Estimates for ideal, clean interfaces

According to ML-estimated r2SCAN+rVV10, cubic Na2S(110)/cubic RbI(110) has an interface separation energy of 0.3 J m-2. At the ML-estimated r2SCAN+rVV10 level, orthorhombic Sb2Se3(100)/tetragonal CaGeN2(001) shows an interface separation energy of 0.7 J m-2. At the ML-estimated r2SCAN+rVV10 level, cubic GaSb(111)B/cubic GeTe(111) shows an interface separation energy of 0.8 J m-2. According to ML-estimated r2SCAN+rVV10, orthorhombic CaCl2(110)/rhombohedral KBiS2(10-14) has an interface separation energy of 0.5 J m-2. According to ML-estimated r2SCAN+rVV10, hexagonal Ti2AlN(10-10)/rhombohedral CuInO2(01-12) (remark: this method failed a lab check: work of separation) has an interface separation energy of 1.4 J m-2. At the ML-estimated r2SCAN+rVV10 level, rhombohedral TeO3(0001)/tetragonal LiOH(001) shows an interface separation energy of 0.5 J m-2. According to ML-estimated r2SCAN+rVV10, tetragonal TaTe4(100)/tetragonal ZnSb2O6(100) (remark: this method failed a lab check: work of separation) has an interface separation energy of 0.4 J m-2. At the ML-estimated r2SCAN+rVV10 level, AgMg(110)/Al-terminated 211 MAX-type V2AlC(0001) (remark: this method has passed no lab check, and failed one on pairs that react) shows a work of interfacial separation per unit area of 2.4 J m-2. At the ML-estimated r2SCAN+rVV10 level, cubic Mo(100)/rhombohedral BaSnF6(11-20) (remark: this method failed a lab check: work of separation) shows an interface separation energy of 1.2 J m-2. According to ML-estimated r2SCAN+rVV10, orthorhombic PtSi(101)/tetragonal CaZnF4(001) (remark: this method failed a lab check: work of separation) has an interface separation energy of 0.7 J m-2. According to ML-estimated r2SCAN+rVV10, P-62m Pd2Ge(10-10) on F-43m ErAuSn(110) (remark: this method failed a lab check: work of separation) has an interface separation energy of 2.7 J m-2. At the ML-estimated r2SCAN+rVV10 level, tetragonal MnPt(110)/orthorhombic SrV2O6(001) (remark: this method failed a lab check: work of separation) shows an interface separation energy of 1.1 J m-2.